Properties predicted by machine learning for materials that may not exist (not first-principles results):

orthorhombic HfSi(001)/cubic MgAl2O4(111) interface by ML-r2SCAN+rVV10 (remark: this method failed a lab check) → work of separation (WoS) 2.67 J m⁻²
hexagonal Co(0001)/α-SeO2(100) interface by ML-r2SCAN+rVV10 (remark: this method failed a lab check) → work of separation (WoS) 1.40 J m⁻²
I4/mcm Ta2B(001) on I-42d CuInTe2(110) by ML-r2SCAN+rVV10 (remark: this method failed a lab check) → work of separation (WoS) 2.44 J m⁻²
chalcopyrite CuBS2(110)/rhombohedral Al2O3(01-12) interface by ML-r2SCAN+rVV10 (remark: this method failed a lab check) → work of separation (WoS) 0.67 J m⁻²
antifluorite Ir2P(110)/rhombohedral Ga2O3(0001) interface, lattice match 2 by ML-r2SCAN+rVV10 (remark: this method failed a lab check) → work of separation (WoS) 1.33 J m⁻²
monoclinic HfTe3(001)/cubic ZrOS(110) interface by ML-r2SCAN+rVV10 (remark: this method failed a lab check) → work of separation (WoS) 0.40 J m⁻²
α-Ti3AlC2(0001)/trigonal CaMg2Sb2(0001) interface, lattice match 3 by ML-r2SCAN+rVV10 (remark: this method failed a lab check) → work of separation (WoS) 1.93 J m⁻²
cubic TaC(100)/monoclinic Ba2TiO4(001) interface by ML-r2SCAN+rVV10 (remark: this method failed a lab check) → work of separation (WoS) 0.79 J m⁻²
cubic PbSe(110)/orthorhombic NiSi(111) interface, lattice match 2 by ML-r2SCAN+rVV10 (remark: this method failed a lab check) → work of separation (WoS) 1.52 J m⁻²
R-3c IrF3(01-12) on Cm ScAl3N4(010) [wurtzite (11-20)], fit 2 by ML-r2SCAN+rVV10 (remark: this method failed a lab check) → work of separation (WoS) 2.50 J m⁻²
Fe2P-type Pd2Si(10-10)/cubic SrTiO3(100) interface by ML-r2SCAN+rVV10 (remark: this method failed a lab check) → work of separation (WoS) 1.54 J m⁻²
Fd-3m C(111) on R3m MoS2(0001) by ML-r2SCAN+rVV10 (remark: this method failed a lab check) → work of separation (WoS) 0.82 J m⁻²
hexagonal LaSeF(10-10)/stannite-type Cu2CdGeTe4(001) interface by ML-r2SCAN+rVV10 (remark: this method failed a lab check) → work of separation (WoS) 0.40 J m⁻²
face-centered cubic Au(110)/tetragonal MgF2(100) interface, lattice match 2 by ML-r2SCAN+rVV10 (remark: this method failed a lab check) → work of separation (WoS) 0.35 J m⁻²
P63/mmc Ru(0001) on P63/mmc WSe2(0001) by ML-r2SCAN+rVV10 (remark: this method failed a lab check) → work of separation (WoS) 1.28 J m⁻²
β-DyH2(111)/α-NdB3O6(10-1) interface by ML-r2SCAN+rVV10 (remark: this method failed a lab check) → work of separation (WoS) 0.74 J m⁻²